Estimated by a model fitted to DFT

Formula, Method, Remark, Result
SrNbO3(010) on top of NaBr(100), ML-predicted r²SCAN+rVV10, this method failed a lab check: work of separation, work of separation per unit area 1.05 J m⁻²
Mg(0001)–rutile-structured GeO2(110) interface, ML-predicted r²SCAN+rVV10, this method failed a lab check: a work of adhesion's change between two substrates, interface separation energy 1.74 J m⁻²
ZrPtGe(001) on top of Pd3Sn(100), ML-predicted r²SCAN+rVV10, -, work of separation per unit area 3.66 J m⁻²
HfB12(110) on top of TlCl(110), ML-predicted r²SCAN+rVV10, this method failed a lab check: work of separation, work of separation per unit area 1.18 J m⁻²
ZrPtGe(100) on top of Ir(100), ML-predicted r²SCAN+rVV10, -, work of separation per unit area 5.56 J m⁻²
HfIr3(111) on top of MgCu2(111), ML-predicted r²SCAN+rVV10, -, work of separation per unit area 4.11 J m⁻²
tetragonal MoO2(100) on top of BaNiO3(10-10), ML-predicted r²SCAN+rVV10, this method failed a lab check: work of separation, work of separation per unit area 0.52 J m⁻²
Pnma CsPbBr3(010) on P21/c LaTaO4(001), ML-predicted r²SCAN+rVV10, -, work of separation per unit area 0.69 J m⁻²
Ta(110) on top of Bi12SiO20(110), ML-predicted r²SCAN+rVV10, this method failed a lab check: work of separation, work of separation per unit area 3.72 J m⁻²
TiAlN2(001) [rock salt (100)] on top of ScF3(110), ML-predicted r²SCAN+rVV10, this method failed a lab check: work of separation, work of separation per unit area 1.19 J m⁻²
PdSi(101) on top of Mo(110), ML-predicted r²SCAN+rVV10, -, work of separation per unit area 3.84 J m⁻²
Ba2ZrO4(001) on top of Sr2Si(001), ML-predicted r²SCAN+rVV10, -, work of separation per unit area 0.77 J m⁻²
NiGe(001) on top of BaMg2As2(10-11), ML-predicted r²SCAN+rVV10, this method failed a lab check: work of separation, work of separation per unit area 0.98 J m⁻²
IrGe4(10-11) on top of PdCoO2(0001), ML-predicted r²SCAN+rVV10, -, work of separation per unit area 4.02 J m⁻²
Ti(0001)–Ti-terminated TiB2(0001) interface, ML-predicted r²SCAN+rVV10, "this method has passed no lab check, and failed one on pairs that react", interface separation energy 4.49 J m⁻²
WB(112) on top of VTc(110), ML-predicted r²SCAN+rVV10, -, work of separation per unit area 5.65 J m⁻²
TiTe2(0001) on top of NiAs(10-10), ML-predicted r²SCAN+rVV10, -, work of separation per unit area 0.37 J m⁻²
TiTc(110) on top of LaGa2(0001), ML-predicted r²SCAN+rVV10, -, work of separation per unit area 3.38 J m⁻²
Pm-3m LaAlO3(110) on P2/c InNbO4(110), ML-predicted r²SCAN+rVV10, -, work of separation per unit area 1.78 J m⁻²
Nb4O5(100) on top of AgScO2(01-12), ML-predicted r²SCAN+rVV10, this method failed a lab check: work of separation, work of separation per unit area 1.84 J m⁻²
TaN(11-20) [P-62m] on top of SrTiN2(001), ML-predicted r²SCAN+rVV10, this method failed a lab check: work of separation, work of separation per unit area 1.32 J m⁻²
Cmcm Pd3S(110) on Im-3m Ra(110), ML-predicted r²SCAN+rVV10, -, work of separation per unit area 2.53 J m⁻²
Pm-3m ErMg(111) on Cmcm ScGe(111), ML-predicted r²SCAN+rVV10, -, work of separation per unit area 2.12 J m⁻²
ThRh3(110) on top of ScPt(110), ML-predicted r²SCAN+rVV10, -, work of separation per unit area 3.92 J m⁻²